Surrogate-model predictions

Ca(Hf)-Se(O) in ferroelectric orthorhombic hafnia was studied in surrogate HSE06, where its binding energy of the complex ((Ca(Hf)–Se(O))′′ from Ca(Hf)′′ + Se(O)^×, energy cost of separating the pair) equals 0.25 eV.
Within surrogate HSE06, Ti on Mo's site next to interstitial O in 2H-MoS2 (P63/mmc) is found to have a binding energy of the complex (neutral pair from neutral constituents, energy cost of separating the pair) of 0.45 eV.
Within surrogate HSE06, an Al-site vacancy paired with an interstitial vanadium atom in rhombohedral LAO is found to have a binding energy of the complex ((V(Al)–vanadium(i))^× from V(Al)′′′ + vanadium(i)^•••, energy cost of separating the pair) of 3.67 eV.
B(Si)-Nb(Si) in quartz (silica) (P3_221) was studied in ML-estimated HSE06, where its binding energy of the complex ((B(Si)–Nb(Si))′′ from B(Si)′ + Nb(Si)′, energy cost of separating the pair) equals -0.49 eV.
Within ML-predicted HSE06, C(P)-V(P) in zincblende gallium phosphide (F-43m) is found to have a binding energy of the complex (neutral pair from neutral constituents, energy cost of separating the pair) of 1.87 eV.
Within estimated HSE06, an interstitial Be atom paired with an interstitial vanadium atom in wurtzite aluminum nitride is found to have a binding energy of the complex ((Be(i)–vanadium(i))^••• from Be(i)^•• + vanadium(i)^•, energy cost of separating the pair) of -0.58 eV.
Within ML-estimated HSE06, N(Si)-F(i) in 4H-silicon carbide (P6_3mc) is found to have a binding energy of the complex ((N(Si)–F(i))′ from N(Si)^× + F(i)′, energy cost of separating the pair) of 0.84 eV.
Within ML-predicted HSE06, Li on Ga's site next to a vacancy of Ga in beta-Ga2O3 (C2/m) is found to have a binding energy of the complex ((Li(Ga)–V(Ga))^•• from Li(Ga)^• + V(Ga)^•, energy cost of separating the pair) of 1.03 eV.
Within ML-estimated HSE06, Be on Cu's site next to interstitial C in Cu2O (Pn-3m) is found to have a binding energy of the complex ((Be(Cu)–C(i))′ from Be(Cu)^× + C(i)′, energy cost of separating the pair) of 1.99 eV.
F on N's site next to Y on B's site in BN (F-43m) was studied in ML-HSE06, where its binding energy of the complex ((F(N)–Y(B))′ from F(N)′ + Y(B)^×, energy cost of separating the pair) equals 2.89 eV.
Within ML-predicted HSE06, Ga(O)-Li(Si) in zirconium silicate (I4_1/amd) is found to have a binding energy of the complex ((Ga(O)–Li(Si))^•••• from Ga(O)^••••• + Li(Si)′, energy cost of separating the pair) of 6.71 eV.
B(Si)-Mo(Si) in disilicon dinitride oxide (Cmc2_1) was studied in ML-HSE06, where its binding energy of the complex ((B(Si)–Mo(Si))^× from B(Si)′ + Mo(Si)^•, energy cost of separating the pair) equals 1.14 eV.
Within ML-HSE06, C(O)-Li(Al) in alpha-aluminum oxide (R-3c) is found to have a binding energy of the complex ((C(O)–Li(Al))′′′′ from C(O)′′ + Li(Al)′′, energy cost of separating the pair) of -1.49 eV.
Within ML-estimated HSE06, C(Ge)-Zn(Ge) in germanium-I is found to have a binding energy of the complex (EF = Ev + Eg/2, energy cost of separating the pair) of 0.4 eV.
Re(Ga)-Li(i) in hexagonal gallium nitride was studied in ML-estimated HSE06, where its binding energy of the complex ((Re(Ga)–Li(i))^•••• from Re(Ga)^••• + Li(i)^•, energy cost of separating the pair) equals -1.41 eV.
Within estimated HSE06, P(Se)-Zr(W) in 2H-tungsten diselenide is found to have a binding energy of the complex (EF = Ev + Eg/2, energy cost of separating the pair) of -0.6 eV.
Within surrogate HSE06, Na(Hf)-Ta(Hf) in ordered Hf0.5Zr0.5O2 (Pc) (ordered mixed crystal) is found to have a binding energy of the complex ((Na(Hf)–Ta(Hf))′′′ from Na(Hf)′′′ + Ta(Hf)^×, energy cost of separating the pair) of 0.12 eV.
Within surrogate HSE06, Ba(Ti)-Sn(Ti) in anatase (titanium dioxide) is found to have a binding energy of the complex ((Ba(Ti)–Sn(Ti))′′ from Ba(Ti)′′ + Sn(Ti)^×, energy cost of separating the pair) of -0.02 eV.
Within ML-HSE06, Al(Sc)-B(Sc) in cubic scandia is found to have a binding energy of the complex ((Al(Sc)–B(Sc))′′ from Al(Sc)^× + B(Sc)′′, energy cost of separating the pair) of 0.46 eV.
Br(O)-Hf(Sn) in rutile tin dioxide (P4_2/mnm) was studied in ML-estimated HSE06, where its binding energy of the complex (p-type limit, EF = Ev, energy cost of separating the pair) equals 0.21 eV.
Within ML-estimated HSE06, Nb on Ge's site next to interstitial Li in alpha-quartz GeO2 (P3121) is found to have a binding energy of the complex ((Nb(Ge)–Li(i))^•• from Nb(Ge)^• + Li(i)^•, energy cost of separating the pair) of -0.58 eV.
Ga on Si's site next to K on Ge's site in zinc-blende SiGe (F-43m) (an ordered alloy) was studied in surrogate HSE06, where its binding energy of the complex (neutral pair from neutral constituents, energy cost of separating the pair) equals 1.16 eV.
Within surrogate HSE06, B(Mg)-F(i) in rocksalt magnesium oxide is found to have a binding energy of the complex (p-type limit, EF = Ev, energy cost of separating the pair) of 0.9 eV.
Within estimated HSE06, Na(Ca)-S(F) in calcium fluoride (Fm-3m) is found to have a binding energy of the complex (EF = Ev + Eg/2, energy cost of separating the pair) of 0.31 eV.
Al(Si)-Bi(Si) in diamond cubic silicon (Fd-3m) was studied in surrogate HSE06, where its binding energy of the complex (neutral pair from neutral constituents, energy cost of separating the pair) equals 1.78 eV.
Al(Hf)-Re(Hf) in zircon-type hafnium silicate was studied in ML-predicted HSE06, where its binding energy of the complex ((Al(Hf)–Re(Hf))^• from Al(Hf)′ + Re(Hf)^••, energy cost of separating the pair) equals 0.7 eV.
Be(Sn)-P(Sn) in α-tin monoxide (P4/nmm) was studied in ML-estimated HSE06, where its binding energy of the complex ((Be(Sn)–P(Sn))^× from Be(Sn)′ + P(Sn)^•, energy cost of separating the pair) equals 0.57 eV.
Within surrogate HSE06, Ga on In's site next to Ta on In's site in bixbyite In2O3 (Ia-3) is found to have a binding energy of the complex ((Ga(In)–Ta(In))^•• from Ga(In)^× + Ta(In)^••, energy cost of separating the pair) of 0.12 eV.
Within ML-predicted HSE06, Fe(Zn)-La(Zn) in zincblende zinc selenide is found to have a binding energy of the complex (neutral pair from neutral constituents, energy cost of separating the pair) of 0.17 eV.
Re(W)-Fe(i) in 2H-tungsten disulfide (P6_3/mmc) was studied in ML-predicted HSE06, where its binding energy of the complex (neutral pair from neutral constituents, energy cost of separating the pair) equals 0.44 eV.
Within ML-predicted HSE06, interstitial H next to interstitial vanadium (V, which isn't a vacancy) in C (Fd-3m) is found to have a binding energy of the complex ((H(i)–vanadium(i))^• from H(i)^× + vanadium(i)^•, energy cost of separating the pair) of 2.91 eV.